Machine-learning estimates, not calculations

ML-estimated HSE06 gives O in place of one N atom paired with a Li interstitial in wurtzite GaN a binding energy (Fermi level at the conduction band's bottom) of -0.33 eV.
surrogate HSE06 predicts that one K atom in an interstitial position and the Mg_Ca substitutional defect side by side in fluorite CaF2 has a binding energy for Mg_Ca(0) + K_i(-1) → Mg_Ca–K_i(-1) of 0.86 eV.
ML-estimated HSE06 gives a complex of a Ge_Sc substitution and a Be interstitial in bixbyite Sc2O3 a binding energy (positive if they attract) (Ge_Sc(-3) + Be_i(0) → Ge_Sc–Be_i(-3)) of 1.75 eV.
ML-estimated HSE06 predicts that the Sc_Al-V_Al complex in α-Al2O3 has a binding energy for all-neutral constituents of 0.57 eV.
surrogate HSE06 predicts that the nearest-neighbour pair of Te occupying one O site and Be at a site normally held by Sn in rutile SnO2 (P42/mnm) has a pair binding energy (Be_Sn(0) + Te_O(+4) → Be_Sn–Te_O(+4)) of 5.13 eV.
estimated HSE06 gives the Mo_C substitutional defect paired with a single Ge atom replacing Si at nearest-neighbour distance in 4H-SiC (P63mc) a pair binding energy (Ge_Si(0) + Mo_C(+1) → Ge_Si–Mo_C(+1)) of 0.14 eV.
ML-predicted HSE06 predicts that N on O's site next to Re on Mg's site in rock-salt MgO has a binding energy for N_O(-1) + Re_Mg(-1) → N_O–Re_Mg(-2) of 0.11 eV.
ML-estimated HSE06 predicts that Sb on Ga's site next to Se on As's site in zinc-blende GaAs (F-43m) has a binding energy with the Fermi level at the conduction band's bottom of 0.12 eV.
ML-predicted HSE06 gives Mg substituting for Zr directly beside Y on the Zr sublattice in zircon, ZrSiO4 a binding energy (positive if they attract) (Mg_Zr(+1) + Y_Zr(-1) → Mg_Zr–Y_Zr(0)) of 0.64 eV.
estimated HSE06 predicts that Si on Hf's site next to interstitial Cu in HfO2 (Pca21) has a binding energy (Fermi level at the conduction band's bottom) of -0.6 eV.
ML-estimated HSE06 gives Mg at a site normally held by Hf next to Fe at a site normally held by Hf in Hf0.5Zr0.5O2 in hafnia's polar orthorhombic form, with Hf and Zr in alternate (001) planes a binding energy (positive if they attract) (Fermi level at the conduction band's bottom) of -0.84 eV.
estimated HSE06 gives an O_i interstitial beside magnesium at a germanium site in germanium a binding energy with pair and constituents neutral of 0.51 eV.
surrogate HSE06 predicts that N on Ge's site next to interstitial Ge in zinc-blende SiGe (an ordered alloy) has a complex binding energy with E_F at the conduction band's bottom of 2.15 eV.
estimated HSE06 gives the nearest-neighbour configuration of the Zr_Zn substitutional defect and the O monovacancy in InGaZnO4 (P2/m) (an ordered alloy) a fixed-charge binding energy for Zr_Zn(+2) + v_O(0) → Zr_Zn–v_O(+2) of -0.16 eV.
ML-predicted HSE06 predicts that a complex of carbon substituting for silicon and a missing hafnium atom in hafnon, HfSiO4 has a charge-conserving binding energy for C_Si(0) + v_Hf(-4) → C_Si–v_Hf(-4) of 0.77 eV.
estimated HSE06 predicts that Zr replacing an In atom beside Li on the Ga site in CuAu-I ordered InGaAs2 (P-4m2) (an ordered alloy) has a binding energy in the neutral charge state of 0.98 eV.
ML-estimated HSE06 gives N on the O site next to Sc replacing a Ge atom in rutile GeO2 a complex binding energy with E_F at mid-gap of -0.17 eV.
ML-HSE06 gives a nearest-neighbor pair of a Mn interstitial and P replacing an In atom in ZB InP an energy released by the reaction P_In(+2) + Mn_i(0) → P_In–Mn_i(+2) of 0.72 eV.
ML-predicted HSE06 predicts that yttrium on the titanium site beside sodium on the titanium site in anatase TiO2 has an equilibrium binding energy at mid-gap of -0.29 eV.
ML-HSE06 gives the nearest-neighbour pair of a single B atom replacing Zr and substitutional Ba on the Zr site in baddeleyite (ZrO2) a binding energy (positive if they attract) (between neutral defects) of 2.14 eV.
ML-HSE06 gives S on O's site next to Zn on Si's site in quartz (SiO2) (P3221) an energy gain upon S_O(0) + Zn_Si(-2) → S_O–Zn_Si(-2) of 0.81 eV.
ML-HSE06 predicts that one Cu atom in an interstitial position directly beside Y at a site normally held by B in zinc-blende BAs has an energy lowering upon pairing, Y_B(0) + Cu_i(+1) → Y_B–Cu_i(+1) of 0.41 eV.
surrogate HSE06 predicts that the first-neighbour pair formed by an interstitial Cu atom and Bi at a site normally held by Si in silicon has a defect-pair binding energy for Bi_Si(+1) + Cu_i(0) → Bi_Si–Cu_i(+1) of 0.02 eV.
estimated HSE06 gives an extra C atom between lattice sites as a nearest neighbour of interstitial H in 2H-WSe2 a binding energy (positive if they attract) (C_i(+2) + H_i(+1) → C_i–H_i(+3)) of -0.42 eV.